Estimated by a model fitted to DFT

Calculations on the orthorhombic Ba3P4(110)/emplectite BiCuS2(001) interface with ML-r²SCAN+rVV10 yield an interfacial work of separation of 0.92 J m⁻².
With ML-r²SCAN+rVV10, we obtain for the orthorhombic SrCaSi(100)/orthorhombic AlGaN2(110) [wurtzite (10-10)] interface an interfacial work of separation of 1.67 J m⁻².
With ML-r²SCAN+rVV10, we obtain for Pm-3m NdCd(111) on P-6m2 LiPd(10-11) an interfacial work of separation of 2.19 J m⁻².
Calculations on the cubic LaMg2(100)/cubic MgSe(100) interface with ML-r²SCAN+rVV10 (remark: this method failed a lab check: work of separation) yield an interfacial work of separation of 0.86 J m⁻².
Calculations on the L10 NbIr(110)/trigonal La2O2Se(01-11) interface with ML-r²SCAN+rVV10 (remark: this method failed a lab check: work of separation) yield an interfacial work of separation of 1.94 J m⁻².
With ML-r²SCAN+rVV10, we obtain for the L21 Co2MnAl(100)/cubic CeO2(111) interface (remark: this method failed a lab check: work of separation) an interfacial work of separation of 2.38 J m⁻².
With ML-r²SCAN+rVV10, we obtain for Cmcm TaB(111) on P42/mnm SnO2(101) (remark: this method failed a lab check: work of separation) an interfacial work of separation of 3.01 J m⁻².
With ML-r²SCAN+rVV10, we obtain for the hexagonal Zr(10-11)/trigonal CaIr2P2(0001) interface (remark: this method failed a lab check: work of separation) an interfacial work of separation of 3.79 J m⁻².
Calculations on the tetragonal V8N(110)/B2 TiRe(100) interface with ML-r²SCAN+rVV10 yield an interfacial work of separation of 7.1 J m⁻².
With ML-r²SCAN+rVV10, we obtain for the orthorhombic Ag3Sn(001)/Td-WTe2(001) interface an interfacial work of separation of 0.64 J m⁻².
Calculations on P6/mmm YSi2(10-11) on P63/mcm Nb5N6(10-12) with ML-r²SCAN+rVV10 yield an interfacial work of separation of 1.78 J m⁻².
With ML-r²SCAN+rVV10, we obtain for the hexagonal Ta4AlC3(0001)/hexagonal C(0001) interface an interfacial work of separation of 1.1 J m⁻².